Learned estimates of DFT results for known or invented materials (not calculations).

formula; symmetry; system; theory; remark; midgap formation energy [eV]
YCuO2; P63/mmc; Mg on Cu's site, in the growth that favours it most; ML-r²SCAN with HSE06 band edges; further charges may be stable; 2.9
LiNb3O8 (lithium triniobate); C2/c, no. 15; antisite Li on the Nb sublattice, in the growth that favours it most; ML-r²SCAN with HSE06 band edges; further charges may be stable; 3.6